AlGa2Ti (I4/mmm, #139)
functional: ML-r²SCAN
modulus of rigidity: 88 GPa

VSe2/1L-ZrSe2
functional: ML-r2SCAN+rVV10 with HSE06 band edges
remark: this method failed a lab check
n-type barrier height: 0.36 eV

B3NiY (Cmcm, #63), interchange of one Ni atom and one Y atom, charge: 0
functional: ML-r²SCAN
ΔE for site exchange of a nearby atom pair: 5.52 eV

CuGaRhSc (F-43m, #216)
functional: ML-r²SCAN
estimated electronic band gap: 0.00 eV